Surrogate-model predictions for materials that may not exist (not simulated directly):

Calculations on C₂₄H₂₀IrCs (No. 121) with ML-r2SCAN+rVV10 (remark: without LO-TO splitting) yield a highest Γ-point phonon frequency of 3278 1/cm.

With ML-r2SCAN meta-GGA, we obtain for Ti₃Co₃N (No. 227) (remark: without LO-TO splitting) a highest Γ-point phonon frequency of 609 1/cm.

Calculations on K₅AlO₄ (No. 59) with ML-r2SCAN meta-GGA (remark: without LO-TO splitting) yield a highest Γ-point phonon frequency of 703 1/cm.

Calculations on DyAl4Si (Cmmm) with ML-r2SCAN meta-GGA (remark: without LO-TO splitting) yield a highest Γ-point phonon frequency of 387 1/cm.

With ML-r2SCAN+rVV10, we obtain for Bi₄O₄Se₃ (No. 123) (remark: without LO-TO splitting) a highest Γ-point phonon frequency of 478 1/cm.

With ML-r2SCAN meta-GGA, we obtain for Sr₃Bi₃O₇ (No. 11) (remark: without LO-TO splitting) a highest Γ-point phonon frequency of 617 1/cm.

With ML-r2SCAN meta-GGA, we obtain for ZrIrSi₂ (No. 63) (remark: without LO-TO splitting) a highest Γ-point phonon frequency of 441 1/cm.

Calculations on KAuF₆ (No. 148) with ML-r2SCAN+U (remark: without LO-TO splitting) yield a highest Γ-point phonon frequency of 622 1/cm.

Calculations on CdGaSiAs₃ (No. 20) with ML-HSEsol (remark: without LO-TO splitting) yield a highest Γ-point phonon frequency of 407 1/cm.

Calculations on CsEuAsTe3 (P21/c) with ML-r2SCAN+rVV10 (remark: without LO-TO splitting) yield a highest Γ-point phonon frequency of 205 1/cm.

With ML-r2SCAN+rVV10, we obtain for Sr2ZnHfS5 (Cmc21) (remark: without LO-TO splitting) a highest Γ-point phonon frequency of 375 1/cm.

With ML-HSEsol, we obtain for ZnGa3As3O (Pmn21) (remark: without LO-TO splitting) a highest Γ-point phonon frequency of 531 1/cm.